Surrogate-model predictions

When tetragonal Cu2CdGeSe4 (001)/tetragonal ZnGa2Te4 (001) is calculated with estimated r2SCAN+rVV10, the work of separation is 0.68 J/m².